Estimated by a model fitted to DFT

tetragonal MgSiAs2(101)/hexagonal LaSeF(10-10) stack by ML-estimated r²SCAN+rVV10 => W_sep 0.7 J/m^2